Estimates, from a fitted model

For each compound: ML-estimated Debye temperature Θ_D [kelvin]; ML-estimated bulk modulus [GPa]; ML-estimated melting point T_m [kelvin]; ML-estimated thermal expansion coefficient [ppm/°C]
Fe2GaNb = 494 200 1840 9.4
LiNiVSe4 = 216 41.8 969 18.0
Al0.52Ga0.48Ti3 (P63/mmc) = 465 110 1746 10.5
Mg3Sb0.4577As0.0398Bi1.4925Te0.01 = 184 41.2 1099 21.1
Na5Mg16Sn10 = 266 34.7 939 23.9
Pb0.3Sn0.71S0.29Te0.7 = 186 39.9 986 19.7
Mn3RhGa = 395 121 1446 12.8
Sm(Bi3Ta)4 = 173 76 1194 13.2
LaGeIr6 = 234 225 2112 7.0
Mn3Ga2Si3O12 (Ia-3d) = 632 173 1718 6.5
NdCoGa = 260 73 1269 12.6
Co3Ta3C = 371 274 1973 8.0
LaInCu4 = 276 94 1184 15.2
Pd1.27Mn0.73Si = 313 143 1355 13.3
B7CoH6N4 = 496 31.9 792 17.2
GeBi4Se7 = 176 45.4 906 15.7
Cr1.21Te1.7W0.3 = 191 44.0 1310 8.7
Ti3ZnON = 545 191 2013 9.8
Si5O = 532 85 1279 5.1
Ba2TaCrO6 = 460 155 2607 8.4
LaInNi = 220 70 1312 14.6
Cd2Fe = 227 74 955 20.5
Hf0.9Ta0.1 = 192 105 2186 7.1
Ca3In2P4 = 322 55 1517 12.8
SrGe12Pd4 = 217 96 984 13.1
NaGd2IrO6 = 357 121 1674 10.9
Ba2Mn2CuAs2O2 = 259 63 1529 15.2
Ca3.52Tm0.48Bi3 = 186 41.5 1590 17.2
Rb12Bi4S13 = 151 16.1 980 29.3
CdSb2Si = 223 56 824 6.0
Co1.1Fe0.15Ge = 409 175 1251 12.3
LuCd7Pt2 = 199 87 1224 15.6